ML-r2SCAN gives the (01-1) surface of La3YMo3RuO14 (P1) an adsorption energy of CO by r2SCAN of -1.96 eV. ML-HSE06 gives Mg2Bi2Te5 (Pmn21, no. 31) a predicted band gap of 1.07 eV.